Surrogate-model predictions for materials that may not exist (not calculations).

| Compound | Functional | Remark | Result |
|---|---|---|---|
| KTaO₃/BaGe₀.₅Sn₀.₅O₃ heterojunction on BiScO₃(001) | an ML model of a dielectric-dependent hybrid + SOC | this method failed a lab check | valence-band edge of KTaO₃ above that of BaSn₀.₅Ge₀.₅O₃ 0.0 eV |
| Pb₀.₅Sr₀.₅GeO₃/AgNbO₃ heterojunction on SrTiO₃(001) | an ML model of a dielectric-dependent hybrid + SOC | this method failed a lab check | valence-band edge of Sr₀.₅Pb₀.₅GeO₃ above that of AgNbO₃ 0.0 eV |
| PbTiO₃/BiLuO₃ heterojunction on KSbO₃(001) | an ML model of a dielectric-dependent hybrid + SOC | this method failed a lab check | valence-band edge of PbTiO₃ above that of BiLuO₃ -0.1 eV |
| β-Ga₁.₂₅Al₀.₇₅O₃/β-Al₁.₅In₀.₂₅Ga₀.₂₅O₃ heterojunction on β-Al₁.₅Ga₀.₅O₃(010) | an ML model of a dielectric-dependent hybrid + SOC | this method failed a lab check | valence-band edge of β-Al₀.₇₅Ga₁.₂₅O₃ above that of β-Al₁.₅In₀.₂₅Ga₀.₂₅O₃ 0.2 eV |
| SrHf0.5Ti0.5O3/LaScO3 on BaGeO3(001) | an ML model of a dielectric-dependent hybrid + SOC | this method failed a lab check | valence-band edge of SrHf₀.₅Ti₀.₅O₃ above that of LaScO₃ -0.2 eV |
| β-Al0.25In0.5Ga1.25O3/β-Al0.75In0.25GaO3 on β-Ga2O3(001) | an ML model of a dielectric-dependent hybrid + SOC | this method failed a lab check | valence-band edge of β-Al₀.₂₅In₀.₅Ga₁.₂₅O₃ above that of β-Al₀.₇₅In₀.₂₅GaO₃ 0.2 eV |
| KNbO₃/PbGe₀.₂₅Ti₀.₇₅O₃ heterojunction on BaTiO₃(001) | an ML model of a dielectric-dependent hybrid + SOC | this method failed a lab check | valence-band edge of KNbO₃ above that of PbTi₀.₇₅Ge₀.₂₅O₃ -0.9 eV |
| SrTi₀.₇₅Zr₀.₂₅O₃/PbTiO₃ heterojunction on Sr₀.₅Pb₀.₅HfO₃(001) | an ML model of a dielectric-dependent hybrid + SOC | this method failed a lab check | valence-band edge of SrZr₀.₂₅Ti₀.₇₅O₃ above that of PbTiO₃ -0.8 eV |
| Bi₀.₅Y₀.₅ScO₃/Pb₀.₅Sr₀.₅SnO₃ heterojunction on La₀.₅Bi₀.₅GaO₃(001) | an ML model of a dielectric-dependent hybrid + SOC | this method failed a lab check | valence-band edge of Y₀.₅Bi₀.₅ScO₃ above that of Sr₀.₅Pb₀.₅SnO₃ 0.5 eV |
| AgTaO₃/LaLu₀.₇₅Al₀.₂₅O₃ heterojunction on SrTiO₃(001) | an ML model of a dielectric-dependent hybrid + SOC | this method failed a lab check | valence-band edge of AgTaO₃ above that of LaAl₀.₂₅Lu₀.₇₅O₃ 0.1 eV |
| NaNbO₃/BiSc₀.₇₅Al₀.₂₅O₃ heterojunction on SrTiO₃(001) | an ML model of a dielectric-dependent hybrid + SOC | this method failed a lab check | valence-band edge of NaNbO₃ above that of BiAl₀.₂₅Sc₀.₇₅O₃ -1.0 eV |
| PbHf₀.₇₅Zr₀.₂₅O₃/SrSnO₃ heterojunction on BaSn₀.₂₅Ge₀.₇₅O₃(001) | an ML model of a dielectric-dependent hybrid + SOC | this method failed a lab check | valence-band edge of PbZr₀.₂₅Hf₀.₇₅O₃ above that of SrSnO₃ 1.5 eV |
| YInO₃/PbTiO₃ heterojunction on Sr₀.₅Pb₀.₅Ti₀.₇₅Ge₀.₂₅O₃(001) | an ML model of a dielectric-dependent hybrid + SOC | this method failed a lab check | valence-band edge of YInO₃ above that of PbTiO₃ -0.9 eV |
| Sr₀.₅Pb₀.₅Zr₀.₇₅Hf₀.₂₅O₃/NaSbO₃ heterojunction on PrScO₃(001) | an ML model of a dielectric-dependent hybrid + SOC | this method failed a lab check | valence-band edge of Sr₀.₅Pb₀.₅Zr₀.₇₅Hf₀.₂₅O₃ above that of NaSbO₃ 1.4 eV |
| AgNbO₃/Sr₀.₅Pb₀.₅Hf₀.₂₅Ti₀.₇₅O₃ heterojunction on KSbO₃(001) | an ML model of a dielectric-dependent hybrid + SOC | this method failed a lab check | valence-band edge of AgNbO₃ above that of Sr₀.₅Pb₀.₅Hf₀.₂₅Ti₀.₇₅O₃ -0.1 eV |
| BaGeO₃/Pb₀.₅Sr₀.₅TiO₃ heterojunction on SrTiO₃(001) | an ML model of a dielectric-dependent hybrid + SOC | this method failed a lab check | valence-band edge of BaGeO₃ above that of Sr₀.₅Pb₀.₅TiO₃ -1.0 eV |
| Ca0.5Pb0.5Zr0.75Ti0.25O3/BiYO3 on SrZrO3(001) | an ML model of a dielectric-dependent hybrid + SOC | this method failed a lab check | valence-band edge of Ca₀.₅Pb₀.₅Zr₀.₇₅Ti₀.₂₅O₃ above that of BiYO₃ -0.1 eV |
| β-Al₀.₂₅In₀.₂₅Ga₁.₅O₃/β-Al₁.₅In₀.₂₅Ga₀.₂₅O₃ heterojunction on β-Al₀.₅In₀.₅GaO₃(001) | an ML model of a dielectric-dependent hybrid + SOC | this method failed a lab check | valence-band edge of β-Al₀.₂₅In₀.₂₅Ga₁.₅O₃ above that of β-Al₁.₅In₀.₂₅Ga₀.₂₅O₃ 0.3 eV |
| PbTi₀.₂₅Zr₀.₇₅O₃/LaSc₀.₂₅Al₀.₇₅O₃ heterojunction on YGaO₃(001) | an ML model of a dielectric-dependent hybrid + SOC | this method failed a lab check | valence-band edge of PbZr₀.₇₅Ti₀.₂₅O₃ above that of LaAl₀.₇₅Sc₀.₂₅O₃ 1.1 eV |
| BaGe₀.₅Ti₀.₅O₃/LaLu₀.₂₅Al₀.₇₅O₃ heterojunction on SrTiO₃(001) | an ML model of a dielectric-dependent hybrid + SOC | this method failed a lab check | valence-band edge of BaTi₀.₅Ge₀.₅O₃ above that of LaAl₀.₇₅Lu₀.₂₅O₃ -0.2 eV |
| NaNbO₃/SrHfO₃ heterojunction on CaTiO₃(001) | an ML model of a dielectric-dependent hybrid + SOC | this method failed a lab check | valence-band edge of NaNbO₃ above that of SrHfO₃ 0.1 eV |
| La₀.₅Y₀.₅Sc₀.₇₅Lu₀.₂₅O₃/LaSc₀.₂₅Al₀.₇₅O₃ heterojunction on SrZrO₃(001) | an ML model of a dielectric-dependent hybrid + SOC | this method failed a lab check | valence-band edge of La₀.₅Y₀.₅Sc₀.₇₅Lu₀.₂₅O₃ above that of LaAl₀.₇₅Sc₀.₂₅O₃ 0.0 eV |
| Pb₀.₅Sr₀.₅ZrO₃/NaSb₀.₇₅Ta₀.₂₅O₃ heterojunction on AgNbO₃(001) | an ML model of a dielectric-dependent hybrid + SOC | this method failed a lab check | valence-band edge of Sr₀.₅Pb₀.₅ZrO₃ above that of NaTa₀.₂₅Sb₀.₇₅O₃ 1.6 eV |
| BiYO₃/LaScO₃ heterojunction on BaSnO₃(001) | an ML model of a dielectric-dependent hybrid + SOC | this method failed a lab check | valence-band edge of BiYO₃ above that of LaScO₃ 0.9 eV |
| β-Al1.25In0.25Ga0.5O3/β-Al0.75Ga1.25O3 on β-Al0.5In0.5GaO3(−201) | an ML model of a dielectric-dependent hybrid + SOC | this method failed a lab check | valence-band edge of β-Al₁.₂₅In₀.₂₅Ga₀.₅O₃ above that of β-Al₀.₇₅Ga₁.₂₅O₃ -0.1 eV |
| Ca₀.₅Ba₀.₅HfO₃/LaScO₃ heterojunction on SrTiO₃(001) | an ML model of a dielectric-dependent hybrid + SOC | this method failed a lab check | valence-band edge of Ba₀.₅Ca₀.₅HfO₃ above that of LaScO₃ -0.5 eV |
| Pb₀.₅Ca₀.₅SnO₃/LaScO₃ heterojunction on PrScO₃(001) | an ML model of a dielectric-dependent hybrid + SOC | this method failed a lab check | valence-band edge of Ca₀.₅Pb₀.₅SnO₃ above that of LaScO₃ 0.7 eV |
| KTaO3/PbSnO3 on LaScO3(001) | an ML model of a dielectric-dependent hybrid + SOC | this method failed a lab check | valence-band edge of KTaO₃ above that of PbSnO₃ -0.5 eV |
| Ag₀.₅K₀.₅TaO₃/Sr₀.₅Ca₀.₅Sn₀.₂₅Ti₀.₇₅O₃ heterojunction on GdScO₃(001) | an ML model of a dielectric-dependent hybrid + SOC | this method failed a lab check | valence-band edge of K₀.₅Ag₀.₅TaO₃ above that of Sr₀.₅Ca₀.₅Sn₀.₂₅Ti₀.₇₅O₃ 0.3 eV |
| NaSb₀.₇₅Ta₀.₂₅O₃/LaSc₀.₅Al₀.₅O₃ heterojunction on KTaO₃(001) | an ML model of a dielectric-dependent hybrid + SOC | this method failed a lab check | valence-band edge of NaTa₀.₂₅Sb₀.₇₅O₃ above that of LaAl₀.₅Sc₀.₅O₃ -0.5 eV |
| CaTi₀.₇₅Zr₀.₂₅O₃/AgNb₀.₅Ta₀.₅O₃ heterojunction on NaSbO₃(001) | an ML model of a dielectric-dependent hybrid + SOC | this method failed a lab check | valence-band edge of CaZr₀.₂₅Ti₀.₇₅O₃ above that of AgTa₀.₅Nb₀.₅O₃ -1.1 eV |
| Ag₀.₅K₀.₅SbO₃/BaGeO₃ heterojunction on Ba₀.₅Sr₀.₅TiO₃(001) | an ML model of a dielectric-dependent hybrid + SOC | this method failed a lab check | valence-band edge of K₀.₅Ag₀.₅SbO₃ above that of BaGeO₃ 0.3 eV |